# Values estimated by a neural network

Q: What does ML-DFT-r2SCAN give for Mn2Pd5 (P-1)?
A: The reflectivity for light of wavelength 633 nm is 60 %.

Q: What does ML-DFT-r2SCAN give for tetragonal Y2MnIrB2N2 (P-4m2)?
A: The reflectivity for light of wavelength 633 nm is 41 %.